1. TiHf$_7$C$_5$(11-20) slab (space group R-3m, No. 166): ML-DFT (r2SCAN) γ$_{surf}$ 2.4 J/m²
2. SnGa$_2$Cu$_{13}$S$_{16}$(011) slab (space group Pmm2, No. 25): ML-DFT (r2SCAN) γ$_{surf}$ 0.5 J/m²